Machine-learning estimates, not calculations

ML-predicted r2SCAN+rVV10 predicts that Fm-3m Al(110) on Cmcm ScGe(001) has a work of separation of 1.65 J/m².
ML-predicted r2SCAN+rVV10 gives R32 Ni3S2(10-11) on Fm-3m CoSi2(110) a work of separation of 1.95 J/m².
ML-predicted r2SCAN+rVV10 gives P6/mmm YCo5(0001) on R-3m PdCoO2(01-15) a work of separation of 3.01 J/m².
ML-predicted r2SCAN+rVV10 gives the Mg-ended KMgF₃(001)–Ta(110) interface (remark: this method failed a lab check: a work of adhesion's change between two substrates) a work of separation of 0.61 J/m².
ML-predicted r2SCAN+rVV10 predicts that P63/mmc Re(10-11) on Pmmn Ag3Sn(001) has a work of separation of 3.27 J/m².
ML-predicted r2SCAN+rVV10 gives F-43m CdTe(110) on Pm-3m Ca3PN(110) a work of separation of 1.05 J/m².
ML-predicted r2SCAN+rVV10 predicts that Pm-3m CoGa(110) on P63mc ZnO(11-20) (remark: this method failed a lab check: work of separation) has a work of separation of 1.29 J/m².
ML-predicted r2SCAN+rVV10 predicts that Bi₂Ir₂O₇(100) on top of cubic ZnS(100) (remark: this method failed a lab check: work of separation) has a work of separation of 1.86 J/m².
ML-predicted r2SCAN+rVV10 gives Pm-3n Nb3Te(111) on Fm-3m Co(111) a work of separation of 3.53 J/m².
ML-predicted r2SCAN+rVV10 gives hexagonal Co(101̄0) on top of hexagonal La(0001) a work of separation of 3.47 J/m².
ML-predicted r2SCAN+rVV10 gives Ir₃Ge₇(100) on top of MgH₂(110) (remark: this method failed a lab check: work of separation) a work of separation of 1.19 J/m².
ML-predicted r2SCAN+rVV10 gives Co₂AlSi₂(011̄1) on top of KAuO₂(010) (remark: this method failed a lab check: work of separation) a work of separation of 0.36 J/m².